Approximate values: calculated results with some random noise added.

This section concerns Zn replacing Al, Ga or In at the interface of In<sub>0.5</sub>Al<sub>0.5</sub>As grown on (001) In<sub>0.5</sub>Ga<sub>0.5</sub>As (areal density 0.72 × 10¹⁴ cm⁻²), whose impurity segregation energy (interface minus bulk In<sub>0.5</sub>Ga<sub>0.5</sub>As) in approximate DFT (r2SCAN) is about 0.04 eV.
The approximate DFT (r2SCAN) data give the E<sub>seg</sub> at the most stable site for Ga in an hcp Co matrix (T = 750 K) as about -0.15 eV.
Estimated valence band discontinuity ΔE<sub>v</sub> (positive if higher in InSe) for the rhombohedral indium monoselenide (0001)/tetragonal barium tungstate (101) heterojunction (approximate r2SCAN+rVV10 with HSE06 band edges): about 1.2 eV.
Our approximate DFT (r2SCAN) estimate of the grain boundary segregation free energy for the Ni host with Te solute at T = 800 K is about -0.9 eV.
